Surrogate-model predictions

Compound  Method  Remark  Separation work [J/m²]
HgIn (10-14) [R-3m]/AcOCl (001) [P4/nmm] junction  surrogate r2SCAN+rVV10  this method failed a lab check: work of separation  0.31
Bi2TeO5 (100) [Aem2]/ZnSe (100) [F-43m] junction  surrogate r2SCAN+rVV10  -  0.58
R-3m PtCoO2(0001) on Pnma ThS2(001)  surrogate r2SCAN+rVV10  this method failed a lab check: work of separation  3.26
Cmcm TiSi2(010) on I-42d ZnSnP2(100)  surrogate r2SCAN+rVV10  this method failed a lab check: work of separation  1.65